Machine-learning estimates, not calculations

crystal; functional; remark; W_sep [J/m^2]
film of Ru2Si (100) [Pnma] on InSiTe3 (0001) [P-31m]; ML-r2SCAN+rVV10; this method failed a lab check: work of separation; 2.31
film of V6C5 (0001) [P3112] on V2C (010) [Pbcn]; ML-r2SCAN+rVV10; -; 5.77
film of IrO2 (110) [P42/mnm] on Yb3Si5 (10-11) [P-62m]; ML-r2SCAN+rVV10; -; 3.21
film of TaB2 (10-11) [P6/mmm] on TaSe3 (001) [P21/m]; ML-r2SCAN+rVV10; -; 0.92